Estimates only: a machine-learned model predicted what each named method would give, and no value below is a calculation or measurement. Some random noise has been added.

What does ML-r2SCAN give for the interfacial segregation energy (energy at the preferred interface site, taking the semiconductor interior as zero) of substitutional B on the Ge site at the buried interface of Y3Si5-covered Ge(001) (remark: an idealized interface)? -0.5 eV.
Note on Au at an interstitial site at the interface of ZrVSi on Si(001) (remark: an idealized interface): interface segregation energy (lowest-energy interface site minus semiconductor bulk site) with ML-r2SCAN is -1.2 eV.
Property: incremental interstitial binding energy; system: the C_i defect attached to the vacancy-centred CV cluster in diamond-cubic Ge (#227) (remark: all defects neutral); ML-HSE06 value: 3.6 eV.
We report the ML-HSE06 complex binding energy (neutral defects, energy cost of separating the pair) for an In vacancy neighboring a substitutional Ta impurity at the In site in cubic In2O3 as 3.40 eV.
Method: ML-HSE06; property: binding energy (positive if they attract) (between neutral defects); structure: a pair made of a Ru interstitial and La on the Si site (Ru$_{\mathrm{i}}$–La$_{\mathrm{Si}}$) in zinc-blende SiGe (F-43m, chemically ordered alloy); value: 2.0 eV.
What does ML-r2SCAN give for the relaxed work of separation (impurity left on the energetically preferred surface) of the Pt(001)/O-terminated PdCoO2(0001) boundary decorated with 8.5 Cl atoms per square nanometre (remark: not checked against measurements)? about 0.0 J/m2.
The predicted complex binding energy (> 0 is attractive) for neutral pair from neutral constituents for a Sn dopant on a Sr site next to a Mo interstitial defect in tetragonal STO (I4/mcm), using ML-HSE06, is about 2.5 eV.
